{"compound": "a-Co68Si14P18 (at.%)", "method": "ML-DFT (r2SCAN)", "remark": "a learned potential made the glass", "E_form [eV per atom]": -0.2}
{"compound": "amorphous B53Ge38H9 at 1.946 g/cm³", "method": "ML-r2SCAN+rVV10", "remark": "a learned potential made the glass", "E_form [eV per atom]": 0.3}
{"compound": "melt-quenched amorphous As30Sb22Te48 (at.%)", "method": "ML-r2SCAN+rVV10", "remark": "a learned potential made the glass", "E_form [eV per atom]": 0.1}
{"compound": "amorphous Al33La30Zr26Ge11 oxide", "method": "ML-r2SCAN+rVV10", "remark": "a learned potential made the glass", "E_form [eV per atom]": -3.4}
{"compound": "melt-quenched amorphous Al0.83Hf0.17O0.84N0.49", "method": "ML-r2SCAN+rVV10", "remark": "a learned potential made the glass", "E_form [eV per atom]": -2.6}
{"compound": "melt-quenched amorphous Ta2O5–La2O3–HfO2 (35.8 mol% Ta2O5, 30.8 mol% La2O3, 33.3 mol% HfO2)", "method": "ML-r2SCAN+rVV10", "remark": "a learned potential made the glass", "E_form [eV per atom]": -3.5}
{"compound": "amorphous Fe64Nb25P11", "method": "ML-DFT (r2SCAN)", "remark": "a learned potential made the glass", "E_form [eV per atom]": 0.0}
{"compound": "melt-quenched amorphous Ag12Te10Se78 (at.%)", "method": "ML-r2SCAN+rVV10", "remark": "a learned potential made the glass", "E_form [eV per atom]": 0.1}
{"compound": "melt-quenched amorphous Si0.53La0.3Zr0.17O1.26N0.4", "method": "ML-r2SCAN+rVV10", "remark": "a learned potential made the glass", "E_form [eV per atom]": -2.9}
{"compound": "melt-quenched amorphous In27Ga20Hf14S39 (at.%)", "method": "ML-r2SCAN+rVV10", "remark": "a learned potential made the glass", "E_form [eV per atom]": -0.7}
{"compound": "melt-quenched amorphous ZnO–SnO2–Al2O3–Ga2O3 (42.4 mol% ZnO, 40 mol% SnO2, 14.7 mol% Al2O3, 2.9 mol% Ga2O3)", "method": "ML-r2SCAN+rVV10", "remark": "a learned potential made the glass", "E_form [eV per atom]": -2.1}
{"compound": "melt-quenched amorphous Ga6Se72S22 (at.%)", "method": "ML-r2SCAN+rVV10", "remark": "a learned potential made the glass", "E_form [eV per atom]": 0.0}
{"compound": "melt-quenched amorphous HfO2–Ta2O5–Y2O3 (58.2 mol% HfO2, 29.1 mol% Ta2O5, 12.8 mol% Y2O3)", "method": "ML-r2SCAN+rVV10", "remark": "a learned potential made the glass", "E_form [eV per atom]": -3.5}
{"compound": "melt-quenched amorphous Ge7Te13Se80 (at.%)", "method": "ML-r2SCAN+rVV10", "remark": "a learned potential made the glass", "E_form [eV per atom]": 0.0}
{"compound": "amorphous As33Sb11Te56", "method": "ML-r2SCAN+rVV10", "remark": "a learned potential made the glass", "E_form [eV per atom]": 0.1}
{"compound": "a-Fe80W8Ti5B7 (at.%)", "method": "ML-DFT (r2SCAN)", "remark": "a learned potential made the glass", "E_form [eV per atom]": 0.1}
{"compound": "melt-quenched amorphous B0.68Zr0.32O1.01N0.43", "method": "ML-r2SCAN+rVV10", "remark": "a learned potential made the glass", "E_form [eV per atom]": -2.3}
{"compound": "melt-quenched amorphous Si12Te20Se68 (at.%)", "method": "ML-r2SCAN+rVV10", "remark": "a learned potential made the glass", "E_form [eV per atom]": -0.1}
{"compound": "melt-quenched amorphous Si0.65B0.35O1.69N0.09", "method": "ML-r2SCAN+rVV10", "remark": "a learned potential made the glass", "E_form [eV per atom]": -2.7}
{"compound": "melt-quenched amorphous Ge0.54Si0.46O1.02N0.65", "method": "ML-r2SCAN+rVV10", "remark": "a learned potential made the glass", "E_form [eV per atom]": -1.6}
{"compound": "amorphous S85Si15 oxide", "method": "ML-r2SCAN+rVV10", "remark": "a learned potential made the glass", "E_form [eV per atom]": -1.8}
{"compound": "melt-quenched amorphous La81Ti7H12 (at.%, 2.289 g/cm3)", "method": "ML-r2SCAN+rVV10", "remark": "a learned potential made the glass", "E_form [eV per atom]": 0.0}
{"compound": "melt-quenched amorphous Al2O3–SiO2–P2O5 (38.1 mol% Al2O3, 56.1 mol% SiO2, 5.8 mol% P2O5)", "method": "ML-r2SCAN+rVV10", "remark": "a learned potential made the glass", "E_form [eV per atom]": -3.0}
{"compound": "amorphous Sb61Se33Ga6", "method": "ML-r2SCAN+rVV10", "remark": "a learned potential made the glass", "E_form [eV per atom]": -0.1}
{"compound": "melt-quenched amorphous SiO2–Y2O3 (71 mol% SiO2, 29 mol% Y2O3)", "method": "ML-r2SCAN+rVV10", "remark": "a learned potential made the glass", "E_form [eV per atom]": -3.4}
{"compound": "amorphous Zn62Ni25W13 oxide", "method": "ML-r2SCAN+rVV10", "remark": "a learned potential made the glass", "E_form [eV per atom]": -1.7}
{"compound": "a-Fe71Co22Zr7 (at.%)", "method": "ML-DFT (r2SCAN)", "remark": "a learned potential made the glass", "E_form [eV per atom]": 0.1}
{"compound": "melt-quenched amorphous Zr0.4La0.38Hf0.22O0.49N0.88", "method": "ML-r2SCAN+rVV10", "remark": "a learned potential made the glass", "E_form [eV per atom]": -2.4}
{"compound": "amorphous In88Zr6Ga6 oxide", "method": "ML-r2SCAN+rVV10", "remark": "a learned potential made the glass", "E_form [eV per atom]": -1.9}
{"compound": "melt-quenched amorphous Ta2O5–Nb2O5–BaO (56 mol% Ta2O5, 27.5 mol% Nb2O5, 16.5 mol% BaO)", "method": "ML-r2SCAN+rVV10", "remark": "a learned potential made the glass", "E_form [eV per atom]": -3.0}
{"compound": "amorphous Ta81Ti19 oxide", "method": "ML-r2SCAN+rVV10", "remark": "a learned potential made the glass", "E_form [eV per atom]": -3.1}
{"compound": "amorphous In52Ga38Ge10 oxide", "method": "ML-r2SCAN+rVV10", "remark": "a learned potential made the glass", "E_form [eV per atom]": -1.9}